Q: What does ML-r2SCAN give for the a-SiO2/crystalline MoCaC2 interface (remark: a learned potential made the glass; this method failed a lab check)?
A: The metal gate effective work function is 3.3 eV.

Q: What does ML-r2SCAN+rVV10 give for Sn2MnO6 (103) (I4_1/amd, no. 141)?
A: The IP is 7.3 eV.

Task: estimate the ML-r2SCAN+rVV10 result for a film of fcc platinum (100) on bcc tungsten (110), coincidence cell 4 (remark: this method failed a lab check).
Answer: work per unit area to separate the interface into two free surfaces 6.1 J/m2

Task: estimate the ML-HSE06 result for Te vacancy in Ge4TeO3 (P-1) (remark: further charges may be stable).
Answer: charge-state transition level (0/−1) referenced to the VBM 0.8 eV

Q: What does ML-r2SCAN+D3 give for a-As34Ga30S36 (remark: a learned potential made the glass)?
A: The formation energy per atom (ΔEf) is -0.4 eV per atom.

Q: What does ML-r2SCAN+rVV10 with HSE06 band edges give for tetragonal zinc silicon arsenide (110) on a cubic SiGe (110) substrate?
A: The valence band discontinuity ΔEv (positive if higher in ZnSiAs2) is -0.5 eV.

Q: What does ML-r2SCAN+rVV10 give for Ac3AuSiSe7 (P6_3, no. 173) (temperature: 300)?
A: The direction-averaged phonon thermal conductivity of the isotopically pure crystal at 300 K from the Boltzmann transport equation with r2SCAN is 1.4 W/mK.

Task: estimate the ML-r2SCAN+U result for Y7TiGeW7O32 (P1, no. 1).
Answer: estimated Eg 1.6 eV

Q: What does ML-r2SCAN give for the silicon (110)/nickel antimonide interface?
A: The interfacial energy is 0.6 J/m2.

Q: What does an ML model of the study of adsorption in HSE06 (starting from r2SCAN's structures) give for Hf2ZrIr (100) (P4/mmm, no. 123)?
A: The H adsorption energy (HSE06) is -1.1 eV.

Task: estimate the ML-r2SCAN+rVV10 result for K9Pb2I10F3 (Fmm2, no. 42).
Answer: mh 1.3 m0

Q: What does ML-r2SCAN give for ScLa2Ru (Immm, no. 71)?
A: The shear modulus μ is 22 GPa.